Estimated by a model fitted to DFT

Calculations on cubic LuPd(111) deposited on rhombohedral RbDyS2(0001) with ML-estimated r2SCAN+rVV10 (remark: this method failed a lab check: work of separation) yield a work of separation of 0.4 J/m². With ML-estimated r2SCAN+rVV10, we obtain for TaN(11-20) [P-62m] deposited on trigonal Mg3Sb2(01-11) (remark: this method failed a lab check: work of separation) a work of separation of 1.1 J/m².